These calculated values have been blurred a little, so none is exact

Calculations on a Ga-on-Zn antisite neighboring Hf at the In position in indium gallium zinc oxide (space group P2/m) (ordered alloy) with approximate HSE06 yield a pairing energy (energy cost of separating the pair) for (Ga_Zn-Hf_In)^2+ from Ga_Zn^+ + Hf_In^+ of -0.5 eV.